- AgBiSe2(101) [I-42d] contacted by ZrPtGe(001) [Pnma]: ML-r2SCAN+rVV10 with HSE06 band edges (remark: this method failed a lab check) electron barrier -0.09 eV
- Pm-3m TmAu(100) on Cmc21 Mg2PN3(100): ML-r2SCAN+rVV10 with HSE06 band edges (remark: this method failed a lab check; 4f levels left out) electron barrier 2.44 eV
- CuAlS2(101) [I-42d] contacted by Ta(110) [Im-3m]: ML-r2SCAN+rVV10 with HSE06 band edges (remark: this method failed a lab check) electron barrier 1.39 eV
- ThCl4(001) [I41/amd] contacted by Ni3B(001) [Pnma]: ML-r2SCAN+rVV10 with HSE06 band edges (remark: this method failed a lab check) electron barrier 1.31 eV
- As2SO6(001) [P21212] contacted by Pd(110) [Fm-3m]: ML-r2SCAN+rVV10 with HSE06 band edges (remark: this method failed a lab check) electron barrier 2.61 eV
- B6P(10-11) [R-3m] contacted by NbN(100) [Fm-3m]: ML-r2SCAN+rVV10 with HSE06 band edges (remark: this method failed a lab check) electron barrier 1.66 eV
- BaTiF6(11-20) [R-3m] contacted by Rh(100) [Fm-3m]: ML-r2SCAN+rVV10 with HSE06 band edges (remark: this method failed a lab check) electron barrier 0.73 eV
- YScO3(110) [Pnma] contacted by Fe(100) [Im-3m]: ML-r2SCAN+rVV10 with HSE06 band edges (remark: this method failed a lab check) electron barrier 2.44 eV
- PbS(100) [Fm-3m] contacted by Pt2Ge3(001) [Pnma]: ML-r2SCAN+rVV10 with HSE06 band edges (remark: this method failed a lab check) electron barrier -0.10 eV
- TiPtSn(100) [F-43m] contacted by HoS(100) [Fm-3m]: ML-r2SCAN+rVV10 with HSE06 band edges (remark: this method failed a lab check; 4f levels left out) electron barrier 0.70 eV
- CaUO4(01-12) [R-3m] contacted by Ag(111) [Fm-3m]: ML-r2SCAN+rVV10 with HSE06 band edges (remark: this method failed a lab check) electron barrier 0.55 eV
- CrSi2(10-10) [P6222] contacted by ScNi2(111) [Fd-3m]: ML-r2SCAN+rVV10 with HSE06 band edges (remark: this method failed a lab check) electron barrier 1.15 eV
- Pm-3m TbHg(100) on F-43m CdSe(110): ML-r2SCAN+rVV10 with HSE06 band edges (remark: this method failed a lab check; 4f levels left out) electron barrier -0.35 eV
- SbI3(0001) [R-3] contacted by Pd2Ge(10-10) [P-62m]: ML-r2SCAN+rVV10 with HSE06 band edges (remark: this method failed a lab check) electron barrier 0.35 eV
- Sn2S3(001) [Pnma] contacted by CuSe2(010) [Pnnm]: ML-r2SCAN+rVV10 with HSE06 band edges (remark: this method failed a lab check) electron barrier 0.69 eV
- Ge2Sb2Te5(0001) [P-3m1] contacted by Sn(100) [I41/amd]: ML-r2SCAN+rVV10 with HSE06 band edges (remark: this method failed a lab check) electron barrier -0.01 eV
- SrMg2Sb2(0001) [P-3m1] contacted by Ni2Si(100) [Pnma]: ML-r2SCAN+rVV10 with HSE06 band edges (remark: this method failed a lab check) electron barrier 0.67 eV
- Ca2Sn(100) [Pnma] contacted by Ti3AlN(110) [Pm-3m]: ML-r2SCAN+rVV10 with HSE06 band edges (remark: this method failed a lab check) electron barrier 0.14 eV
- Fm-3m Al(111) on Pa-3 RuS2(100): ML-r2SCAN+rVV10 with HSE06 band edges (remark: this method failed a lab check) electron barrier 0.18 eV
- Fm-3m Au(100) on P63/mmc YSF(0001): ML-r2SCAN+rVV10 with HSE06 band edges (remark: this method failed a lab check) electron barrier 1.76 eV
- NiSi3P4(102) [I-42m] contacted by Sc2C(01-11) [P-3m1]: ML-r2SCAN+rVV10 with HSE06 band edges (remark: this method failed a lab check) electron barrier 0.34 eV
- CuAlO2(01-12) [R-3m] contacted by NdS(100) [Fm-3m]: ML-r2SCAN+rVV10 with HSE06 band edges (remark: this method failed a lab check; 4f levels left out) electron barrier 0.70 eV
- Cmcm LaRh(010) on P-3m1 La2O2Se(01-11): ML-r2SCAN+rVV10 with HSE06 band edges (remark: this method failed a lab check) electron barrier 0.83 eV
- Ag2O3(010) [Fdd2] contacted by K(100) [Im-3m]: ML-r2SCAN+rVV10 with HSE06 band edges (remark: this method failed a lab check) electron barrier 0.23 eV
- LiH(100) [Fm-3m] contacted by RuB2(110) [Pmmn]: ML-r2SCAN+rVV10 with HSE06 band edges (remark: this method failed a lab check) electron barrier 1.94 eV
- Mo2S3(001) [Pnma] contacted by Ta(110) [Im-3m]: ML-r2SCAN+rVV10 with HSE06 band edges (remark: this method failed a lab check) electron barrier 0.49 eV
- BN(0001) [P63/mmc] contacted by CrO2(101) [P42/mnm]: ML-r2SCAN+rVV10 with HSE06 band edges (remark: this method failed a lab check) electron barrier 4.46 eV
- P63/mmc V2AlC(0001) on P-3c1 Mg4Nb2O9(0001): ML-r2SCAN+rVV10 with HSE06 band edges (remark: this method failed a lab check) electron barrier 0.71 eV
- BaTiO3(010) [Amm2] contacted by LaCd(110) [Pm-3m]: ML-r2SCAN+rVV10 with HSE06 band edges (remark: this method failed a lab check) electron barrier 0.14 eV
- InGaAs2(112) [P-4m2] [zincblende (110)] contacted by ZrTe(10-11) [P-6m2]: ML-r2SCAN+rVV10 with HSE06 band edges (remark: this method failed a lab check) electron barrier 0.07 eV
- Pm-3m FeCo(110) on Pm-3m PbTiO3(110), fit 4: ML-r2SCAN+rVV10 with HSE06 band edges (remark: this method failed a lab check) electron barrier 0.22 eV
- I4/mmm TiAl3(112) on C2/m Ga2O3(100): ML-r2SCAN+rVV10 with HSE06 band edges (remark: this method failed a lab check) electron barrier 0.08 eV